## SnMoIrO$_{6}$ (tin molybdenum iridium oxide) [P4$_{2}$nm]
ML-r2SCAN results
cohesive energy E$_{c}$: 5.29 eV per atom

## Ni$_{2}$CoSi$_{2}$ (nickel cobalt silicide) [P3m1]
ML-r2SCAN results
cohesive energy E$_{c}$: 5.10 eV per atom